Machine-learning estimates, not calculations

[ML-predicted r2SCAN+rVV10] tetragonal NbAs(103) on orthorhombic NiSi(001): work of separation = 2.59 J/m²
[ML-predicted r2SCAN+rVV10] rhombohedral KYS2(10-14) on rhombohedral ZnPdF6(01-12): work of separation = 0.92 J/m²
[ML-predicted r2SCAN+rVV10] Fd-3m LaNi2(110) on Pm-3m Sc3InN(110): work of separation = 2.41 J/m²
[ML-predicted r2SCAN+rVV10] orthorhombic IrGe(011) on trigonal ZrTe2(0001): work of separation = 0.68 J/m²
[ML-predicted r2SCAN+rVV10] P-62m Pd2Ge(10-10) on Fm-3m HfN(100): work of separation = 2.71 J/m²
[ML-predicted r2SCAN+rVV10] Fm-3m Co2FeAl(100) on P63/mmc Ti2GaC(0001): work of separation = 4.86 J/m²
[ML-predicted r2SCAN+rVV10] B2 TiTc(100) on TiSi2(010) [Cmcm]: work of separation = 5.22 J/m²
[ML-predicted r2SCAN+rVV10] hexagonal Zr5Si3(10-10) on α-CdP2(100) (remark: this method failed a lab check: work of separation): work of separation = 2.16 J/m²